Rough figures, taken from calculations and perturbed at random

1. monoclinic HfO2 [P21/c], nearest-neighbor pair of a Si atom occupying a Hf site and substitutional Sc on the Hf sublattice: approximate HSE06 (remark: some electrons of Sc_Hf–Si_Hf(-3) may be the host's own; some electrons of Si_Hf(-2) may be the host's own) binding energy (positive if they attract) (Sc_Hf(-1) + Si_Hf(-2) → Sc_Hf–Si_Hf(-3)) 0.01 eV